A fitted model's guesses for possibly hypothetical materials:

Crystal, Symmetry, Method, Predicted bandgap [eV]
Y5In2Sn4Ge4Pb2, "P2_1/m, monoclinic", ML-r²SCAN, 0.0
Sr2Au4CuIn3, "P-4m2, tetragonal", ML-r²SCAN, 0.0
C7H10CoN2O11, P-1, ML-r2SCAN+U, 2.3
Sr2AgPb2FeO6, "P3m1, trigonal", ML-r2SCAN+U+rVV10, 1.9
Sc10Sr2Ga5, I4/mmm, ML-r²SCAN, 0.0
LiPaGeS4, "Imma, orthorhombic", ML-r2SCAN+rVV10, 1.0
Sc4Ni2Zr, R-3m, ML-r²SCAN, 0.0
Gd2Cu2HfO4S2, "I4/mmm, tetragonal", ML-r²SCAN, 1.9